Surrogate-model predictions

- bixbyite In2O3, one Ca atom in place of a host In atom and a single Mo atom replacing In on neighbouring sites: ML-HSE06 binding energy (positive if they attract) (Ca_In(-1) + Mo_In(+3) → Ca_In–Mo_In(+2)) 1.37 eV
- CuAu-I ordered InGaAs2 [P-4m2], Mn_i defect next to La at a site normally held by Ga, an ordered alloy: ML-HSE06 binding energy of the complex formed via La_Ga(0) + Mn_i(+2) → La_Ga–Mn_i(+2) 0.16 eV
- corundum (Al2O3), titanium replacing an aluminum atom beside a tin atom occupying an aluminum site: estimated HSE06 complex binding energy for total charge -2 -0.02 eV
- wurtzite GaN, Sn-on-Ga substitution paired with interstitial Cu at nearest-neighbour distance: ML-estimated HSE06 binding energy (positive if they attract) (between neutral defects) 0.93 eV
- 2H-AlN, nearest-neighbour pair of Cd substituting for Al and one Ge atom in place of a host Al atom: ML-HSE06 pair binding energy (Cd_Al(-1) + Ge_Al(+1) → Cd_Al–Ge_Al(0)) 0.59 eV
- 4H-SiC [P63mc], C_i-Li_i complex: ML-predicted HSE06 neutral binding energy 2.53 eV
- monoclinic Ga2O3, Ca at a Ga site next to Mn at a Ga site: ML-predicted HSE06 reaction energy gain for Ca_Ga(0) + Mn_Ga(+1) → Ca_Ga–Mn_Ga(+1) 0.86 eV
- β-Si3N4, S at a N site paired with Zr substituting for Si: surrogate HSE06 E_B (neutral) 1.4 eV
- α-quartz SiO2, C_O-Li_i pair: ML-estimated HSE06 pair binding energy at total charge +1 -0.04 eV
- Hf0.5Zr0.5O2 in hafnia's polar orthorhombic form, with Hf and Zr in alternate (001) planes, Zn substituting for Zr as a nearest neighbour of a single Zr vacancy: ML-predicted HSE06 pair binding energy (Zn_Zr(-2) + v_Zr(-4) → Zn_Zr–v_Zr(-6)) -0.76 eV
- InGaZnO4 [P2/m], N_O-Sb_Ga pair, an ordered alloy: ML-HSE06 binding energy (positive if they attract) (N_O(-1) + Sb_Ga(+2) → N_O–Sb_Ga(+1)) 1.41 eV
- hexagonal BN, As on B's site next to Lu on B's site: ML-HSE06 binding energy (positive if they attract) (As_B(-2) + Lu_B(0) → As_B–Lu_B(-2)) 1.15 eV
- germanium, substitutional Te on the Ge site next to one N atom in place of a host Ge atom: ML-HSE06 binding energy with the Fermi level at mid-gap 1.76 eV
- 2H-MoS2, Nb on Mo's site next to interstitial F: estimated HSE06 stabilization energy of the pair in Nb_Mo(-1) + F_i(-1) + h⁺ → Nb_Mo–F_i(-1) 0.02 eV
- zinc-blende GaSb, F_Sb-V_Sb complex: ML-predicted HSE06 energy released by the reaction F_Sb(0) + v_Sb(-1) → F_Sb–v_Sb(-1) 0.79 eV
- ferroelectric orthorhombic HfO2, F on O's site next to interstitial N: estimated HSE06 binding energy (positive if they attract) (F_O(+1) + N_i(-1) → F_O–N_i(0)) 0.52 eV